# Output of a DFT surrogate for known or invented materials (not calculations)

When Pd5Zn2As [Pbam] is calculated with ML-r²SCAN, the density is 10.4 g/cm³. We ran ML-r²SCAN on Ho2ScAs2 [P63/mmc] and found that its interband ε2 (5 eV) is 9.4. When Al1 Nd1 Sc2 [#123] is calculated with ML-r²SCAN, the lowest plasmon is 12.7 eV. We ran ML-r²SCAN on As3 Ga2 In3 Na3 Sb11 [#62] and found that its transverse sound speed is 1.86 km/s. We ran ML-r²SCAN on Ni4 Ta1 Zn3 [#156] and found that its size of the spin polarisation at Fermi level is 4.8 %. When YAl6Ga [P4/mmm] is calculated with ML-r²SCAN, the unscreened plasma energy of free electrons is 6.33 eV. We ran ML-r²SCAN on TiZn2 [Cmcm] and found that its daylight through a 10 nm film is 27.1 %. When Ag1 Cu3 Sr1 [#107] is calculated with ML-r²SCAN, the resistivity times mean free path along best axis is 12.7 ×10⁻¹⁶ Ω m². We ran ML-r²SCAN on Mg6Ge23 [Fm-3m] and found that its mean sound speed is 2.90 km/s. We ran ML-r²SCAN on Ag1 Au1 Cr1 Nb1 [#216] and found that its spin polarisation of current is -21 %. When Nd2MgCdCu [P63mc] is calculated with ML-r²SCAN, the interband ε2 (1.25 eV) is 29.6. When Ba15 F4 Nb9 O39 Tc1 [#5] is calculated with ML-r2SCAN+rVV10 and r2SCAN, the mean longitudinal polar phonon is 50.9 meV.